Machine-learning estimates, not calculations

With surrogate HSE, we obtain for the complex formed by substitutional Sn on the Hf site and H in an interstitial position in monoclinic hafnia [P2_1/c] a binding energy E_b for neutral pair from neutral constituents (positive means attraction) of 1.13 eV.

Calculations on the complex formed by Cu in an interstitial position and a native O interstitial in corundum (aluminum oxide) with ML-estimated HSE yield a binding energy E_b for Fermi level at the valence band maximum (positive means attraction) of -0.92 eV.